## AgTi₃(110) slab (Pm3̄n)
ML-PBEsol results
specific surface energy: 2.29 J/m^2

## BaCuSi (P213), (210) surface
ML-r2SCAN results
specific surface energy: 0.76 J/m^2

## Ca₄PNSe(111) slab (Cmcm)
ML-r2SCAN results
specific surface energy: 0.81 J/m^2

## Co₇Mg₃B₂(011̄2) slab (R3̄m)
ML-r2SCAN results
specific surface energy: 1.99 J/m^2

## Ti₂In₃ScSe₁₀(110) slab (C2/m)
ML-r²SCAN+rVV10 results
specific surface energy: 0.43 J/m^2

## Nb3Ag5 (C2/m), (001) surface
ML-r2SCAN results
specific surface energy: 0.99 J/m^2

## Ag₂Y₆N(001) slab (P2₁/c)
ML-r2SCAN results
specific surface energy: 1.19 J/m^2

## MgCdGaSe3 (Cm), (31-2) surface
ML-r2SCAN results
specific surface energy: 0.41 J/m^2